Within ML-r2SCAN with HSE06 band edges, H-terminated diamond (111) contacted by AuIn2 (remark: this method failed a lab check) is found to have an Ec − EF at the interface of 4.78 eV.

Within ML-DFT (r2SCAN), AlSb (001) contacted by WNi4 is found to have a specific interface energy γi of 0.43 J m⁻².

bilayer Nb3Te8 was studied in ML-r2SCAN+rVV10 (remark: this method failed a lab check), where its energy per unit area required to separate the layers equals 0.392 J m⁻².

Within an ML model of a dielectric-dependent hybrid + SOC, an Y0.5Bi0.5InO3/KTa0.75Sb0.25O3 heterostructure on a (001) LaAl0.5Ga0.5O3 substrate (remark: this method failed a lab check) is found to have an electron barrier from Y0.5Bi0.5InO3 into KTa0.75Sb0.25O3 of -1.16 eV.

Within ML-DFT (r2SCAN), rhombohedral PdPt4As2 (R-3m, No. 166) is found to have a free-carrier plasma frequency of 5.48 eV.

Zr0.71Hf0.29O1.85N0.1 glass was studied in ML-DFT (r2SCAN) (remark: a learned potential made the glass), where its static dielectric constant ε0 equals 23.3.

The (131) surface of Y3GaSi (Cmmm) was studied in ML-DFT (r2SCAN), where its workfunction equals 3.30 eV.

Within ML-DFT (r2SCAN), tetragonal Y4MnSi3Ag4Ge2 (P-4m2, No. 115) is found to have a free-carrier plasma frequency of 2.36 eV.

trigonal NaAgPtS6 (P-31c, No. 163) was studied in ML-DFT (r2SCAN), where its estimated band gap Eg equals 1.10 eV.

Pd4Pt2Au3Bi (P4mm) was studied in ML-r2SCAN+rVV10, where its K0 equals 180 GPa.

Within ML-DD-RSH-CAM, sulfur on the copper site in orthorhombic Bi2CuSbS5 (Cmc21, No. 36) (remark: further charges may be stable) is found to have an ε(1+/0) − Ev of 0.88 eV.

orthorhombic Zr3Mn2P2Si (Cmcm, No. 63) was studied in ML-DFT (r2SCAN), where its K0 equals 137 GPa.